According to ML-DFT (r2SCAN), Cs₂Ni₂Cu₄P₅ [I4/mmm] has a density of 5.25 g/cc. According to ML-DFT (r2SCAN), CuHf2Zr3Ta2O16 [P1] has a density of 7.80 g/cc.